Properties predicted by machine learning (not first-principles results).

ML-r²SCAN run on Pd2La3Ge2 [#71] finished: lowest bulk plasmon energy = 12 eV
ML-r²SCAN run on Hg3LaCa2 [#65] finished: vibrational free energy F_vib at T = 200 K = -31 meV atom⁻¹